formula & symmetry & method & unscreened Drude plasma frequency ħω_p [eV] \\
\hline
BC$_{3}$Dy$_{3}$ & P4/mmm & ML-DFT (r2SCAN) & 2.18 \\
CaCu$_{6}$Rb$_{2}$ & P6/mmm & ML-DFT (r2SCAN) & 4.64 \\
Au$_{7}$Ca$_{2}$In$_{4}$Ni$_{8}$Zr & P$\bar{3}$m1 & ML-DFT (r2SCAN) & 3.48 \\
LaSc2Ti12Pt6N3 & I4/mmm & ML-DFT (r2SCAN) & 2.17 \\